Estimates only: a machine-learned model predicted what each named method would give, and no value below is a calculation or measurement. Some random noise has been added.

Estimated Eb (neutral defects, energy released on pairing) for the Al–B complex (Al_i–B_Al) in AlN (estimated DFT-HSE06): about 2.4 eV.
We consider Cu on B's site next to interstitial Cu in BN (F-43m), for which the estimated DFT-HSE06 binding energy (energy released on pairing) for neutral pair from neutral constituents is about 4.6 eV.
Note on a defect pair of a Pt interstitial and a Ta interstitial (Pt_{i}–Ta_{i}) in ordered Hf0.5Zr0.5O2 (Pc, an ordered alloy): binding energy of the complex (energy cost of separating the pair) for neutral defects with estimated DFT-HSE06 is 0.7 eV.
With the estimated DFT-HSE06 functional, the pairing energy (isolated neutral defects minus neutral pair, positive if bound) for a pair of adjacent defects in monolayer MoTe2 comprising the Te monovacancy and the As_Mo substitutional defect works out to 2.0 eV.
Checked the estimated DFT-HSE06 binding energy (positive if they attract) (between neutral defects) for the complex formed by substitutional antimony on the arsenic site and the chromium interstitial in cubic BAs (F-43m, no. 216) and got 0.6 eV.
The estimated DFT-HSE06 result for the complex binding energy (neutral defects, isolated defects minus complex) of the complex formed by Li at the Si position and a vacant Si site in 3C-SiC (F-43m) is about 2.4 eV.
With the estimated DFT-HSE06 functional, the complex binding energy (positive = bound) for neutral defects for Pd on Sc's site next to interstitial Hf in cubic Sc2O3 (Ia-3) works out to about 6.1 eV.
In the estimated DFT-HSE06 description of an arsenic–ruthenium defect pair (As(O)–Ru(Ti)) in tetragonal STO (I4/mcm, no. 140), the E_bind for neutral defects (positive = bound) is 1.8 eV.
Using estimated DFT-HSE06, we find that the pair binding energy (energy of the isolated neutral defects minus that of the neutral pair) for a single H atom replacing S and Ge occupying one Mo site in adjacent positions in the monolayer MoS2 lattice is about 1.4 eV.
The E<sub>b</sub> for neutral defects (energy cost of separating the pair) for a defect pair of an As-on-O substitution and a Zr interstitial in α-tin monoxide (P4/nmm, No. 129), according to estimated DFT-HSE06, is 0.9 eV.
With exchange and correlation described by estimated DFT-HSE06, the binding energy (neutral defects, positive = bound) for Ti at an interstitial site adjacent to Ni at an interstitial site in zinc-blende SiC is about 2.02 eV.
At the estimated DFT-HSE06 level, the binding energy (positive if they attract) (between neutral defects) for Ba on B's site next to interstitial W in h-BN (P63/mmc) is about 5.21 eV.
If you need the binding energy E_b (neutral pair from neutral constituents, > 0 is attractive) for the calcium-vacancy pair (Ca(Y)–V(O)) in C-type yttrium oxide, estimated DFT-HSE06 gives 4.60 eV.
Checked the estimated DFT-HSE06 pair stabilization energy (energy saved by combining two neutral defects into a neutral complex) for a complex of substitutional H on the S site and a single Ta atom replacing W at nearest-neighbour separation in monolayer WS2 and got 1.2 eV.
